Machine-learning estimates, not calculations

LaVO$_4$(001) (P2$_1$/c) grown on BaMg$_2$P$_2$(0001) (P$\bar{3}$m1)
functional: surrogate r2SCAN+rVV10
work of separation: 0.8 J/m²

TiAl(110) (P4/mmm) grown on TeO$_2$(100) (P4$_1$2$_1$2)
functional: surrogate r2SCAN+rVV10
remark: this method failed a lab check: work of separation
work of separation: 3.92 J/m²

Tm(0001) (P6$_3$/mmc) grown on Ti$_5$Si$_3$(10$\bar{1}$0) (P6$_3$/mcm)
functional: surrogate r2SCAN+rVV10
work of separation: 3.33 J/m²

Sb(0001) in contact with matlockite-type BiOCl(001)
functional: surrogate r2SCAN+rVV10
remark: this method failed a lab check: a work of adhesion's change between two substrates
work of separation: 0.26 J/m²

NbC(100) (Fm$\bar{3}$m) grown on CdTe(110) (F$\bar{4}$3m)
functional: surrogate r2SCAN+rVV10
remark: this method failed a lab check: work of separation
work of separation: 0.65 J/m²

Rh(110) (Fm$\bar{3}$m) grown on ZrN(100) (Fm$\bar{3}$m)
functional: surrogate r2SCAN+rVV10
work of separation: 3.48 J/m²

Fm-3m TiC(100) on Fm-3m Rb2O(100)
functional: surrogate r2SCAN+rVV10
remark: this method failed a lab check: work of separation
work of separation: 0.38 J/m²

Pm-3n Nb3Sn(111) on P4/nmm CaHCl(001)
functional: surrogate r2SCAN+rVV10
remark: this method failed a lab check: work of separation
work of separation: 0.57 J/m²